H10C19N20 [P6_3/m] was studied in ML-HSE06, where its predicted energy band gap equals 4.4 eV.